Neural-network predictions for real and hypothetical materials (not calculations).

- monoclinic SI$_{2}$O$_{6}$ in C2/c, chlorine incorporated on the oxygen sublattice (Cl$_\text{O}$): ML-r2SCAN+rVV10 with HSE06 band edges (remark: further charges may be stable) (−/0) acceptor level above the valence band 1.9 eV